Estimates, from a fitted model

Columns: ML-estimated highest phonon frequency [meV]; ML-estimated enthalpy of formation from the elements [eV/at.]; ML-estimated bulk modulus [GPa]; ML-estimated melting temperature [K]
Ca₂MnRe₀.₉Cl₀.₁O₆, 94 -2.6 140 1593
tetragonal DyAsS₄ [#141], 56 -1.0 48 1224
Rb2NiBr4, 31 -1.4 13 797
La3HoH12, 200 -0.62 71 1327
orthorhombic Sb₀.₈Ir₀.₂ [#64], 26 -0.31 100 1292
TeV4Ir2, 39 -0.44 170 1825
Ge₉H₆S₂, 230 -0.01 21 538
Hg0.99Zn0.01Te, 17 -0.16 43 909
orthorhombic MnNb₂Pb₅O₁₁ [#63], 97 -1.9 80 1374
CsAlS2, 64 -1.6 21 1284
SrSn(GeO₃)₃, 110 -2.2 100 1700
Cs₀.₅Rb₀.₅In₀.₉Cl₃, 37 -1.7 17 664
Cs₂RhF₆, 75 -2.4 17 796
MgCr₂SiTeS₄, 68 -0.9 52 1388
ZrAlSe, 45 -1.1 90 1815
La₂AlFeO₆, 90 -3.2 180 2094
CdSe₀.₇₃O₀.₂₇, 47 -0.8 61 1376
orthorhombic Cl₆Cs₄Se [#44], 33 -1.7 13 728
orthorhombic CaIr₀.₆Pt₀.₄O₃ [#63], 86 -1.9 160 1687
ZnGeNi₀.₃N₁.₇, 92 -0.24 140 1378
Sr₂LaNbO₆, 92 -3.3 130 2433
KTe₂, 21 -0.62 15 753
CaHoO, 44 -2.2 72 1908
La₂B₀.₆C₂.₃₄₆, 180 -0.42 90 1905
Mg₃In₂N₄, 82 -0.57 120 1702
BiO₉Br₃, 110 -0.20 33 593
RbSe₂O₆, 120 -1.0 24 596
Rb₃V₂Nb₃O₁₄, 120 -2.6 70 1356
Ag3BiO8, 86 -0.23 75 917
Na₆Al₄Cd₂Ni₃Te₁₄, 41 -0.64 26 984
Sr₂Fe₀.₄₆₀₆Y₀.₀₀₉₄Ni₀.₅Te₀.₉₄O₆, 94 -2.3 140 1752
RbRhC₂, 230 0.08 39 1170